ML-r2SCAN+rVV10 with HSE06 band edges gives ZrS$_2$ monolayer in contact with VN (100) (remark: this method failed a lab check) an electron barrier of 0.31 eV.
ML-r2SCAN+rVV10 gives the (120) surface of BaCuAs2 in Fmm2 a surface energy of 0.68 J/m².
ML-r2SCAN+rVV10 predicts that Rb$_3$Na$_3$La$_4$Y$_2$Te$_{12}$ in #4 (remark: without LO-TO splitting) has a highest zone-center phonon frequency of 183 cm⁻¹.
ML-r²SCAN predicts that a dilute Co solute in Mn in I-43m has a heat of solution from its element of -0.35 eV.